Estimates from a network trained on simulations (not calculations):

With ML-r2SCAN+U shifted to the HSE06 gap, we obtain for Mg2MnGa4SnO12 (Pm) a refractive index n_c at 589 nm of 2.00.

With ML-r2SCAN shifted to the HSE06 gap, we obtain for Lu2OF4 (Pmc21) a refractive index n_c at 589 nm of 1.67.

With ML-r2SCAN+rVV10 shifted to the HSE06 gap, we obtain for SrGe2As2 (I4mm) a refractive index n_c at 589 nm of 4.23.

With ML-r2SCAN shifted to the HSE06 gap, we obtain for Na3ZnH5 (I4/mcm) a refractive index n_c at 589 nm of 1.79.

With ML-r2SCAN shifted to the HSE06 gap, we obtain for Sr2Ca2O2TeSe (I4mm) a refractive index n_c at 589 nm of 2.25.

With ML-r2SCAN shifted to the HSE06 gap, we obtain for Li2Mo2O7 (Cmc21) a refractive index n_c at 589 nm of 2.12.

With ML-r2SCAN+rVV10 shifted to the HSE06 gap, we obtain for Ba2Zn2As3 (C2/m) a refractive index n_c at 589 nm of 3.84.

Calculations on ordered W0.25Mo0.75OS (Pnma) with ML-r2SCAN+rVV10 shifted to the HSE06 gap yield a refractive index n_c at 589 nm of 3.14.

Calculations on NaSrYBr6 (P-31c) with ML-r2SCAN+rVV10 shifted to the HSE06 gap yield a refractive index n_c at 589 nm of 1.81.

With ML-r2SCAN shifted to the HSE06 gap, we obtain for Cu2MgSiS4 (R-3m) a refractive index n_c at 589 nm of 2.64.

Calculations on AlMo4Te6S2 (Imm2) with ML-r2SCAN+rVV10 shifted to the HSE06 gap yield a refractive index n_c at 589 nm of 4.06.

Calculations on Na2TiAg3BSe2S4 (C2/m) with ML-r2SCAN+rVV10 shifted to the HSE06 gap yield a refractive index n_c at 589 nm of 3.11.

With ML-r2SCAN shifted to the HSE06 gap, we obtain for K2Sc2P2O (I4/mmm) a refractive index n_c at 589 nm of 2.88.

With ML-r2SCAN+U shifted to the HSE06 gap, we obtain for Cs2BaU2O7 (I4/mmm) a refractive index n_c at 589 nm of 2.00.

With ML-r2SCAN+rVV10 shifted to the HSE06 gap, we obtain for K3B3PuS8 (R-3m) a refractive index n_c at 589 nm of 2.07.

Calculations on TlTaOBr2Cl2 (C2) with ML-r2SCAN+rVV10 shifted to the HSE06 gap yield a refractive index n_c at 589 nm of 2.34.

With ML-r2SCAN shifted to the HSE06 gap, we obtain for Ag2BaCeF8 (I-4m2) a refractive index n_c at 589 nm of 1.91.

Calculations on Rb3AgRe2O9 (C2) with ML-r2SCAN shifted to the HSE06 gap yield a refractive index n_c at 589 nm of 1.94.

With ML-r2SCAN+U shifted to the HSE06 gap, we obtain for NiMnCr2O6 (R3) a refractive index n_c at 589 nm of 2.68.

With ML-r2SCAN shifted to the HSE06 gap, we obtain for AgAsF6 (R-3) a refractive index n_c at 589 nm of 1.50.

Calculations on Sr3W2N6 (Imm2) with ML-r2SCAN shifted to the HSE06 gap yield a refractive index n_c at 589 nm of 2.57.

With ML-r2SCAN shifted to the HSE06 gap+SOC, we obtain for ClSeF (P63mc) a refractive index n_c at 589 nm of 2.05.

With ML-r2SCAN shifted to the HSE06 gap, we obtain for Li3Y3HfS8 (R-3m) a refractive index n_c at 589 nm of 2.38.

With ML-r2SCAN+rVV10 shifted to the HSE06 gap, we obtain for Sr2SnSe4 (Ama2) a refractive index n_c at 589 nm of 2.65.